ML-r2SCAN+rVV10 gives Cmcm CrB(010) on P42/mnm CoGa3(001) a work function of CrB minus that of CoGa3 of -0.17 eV.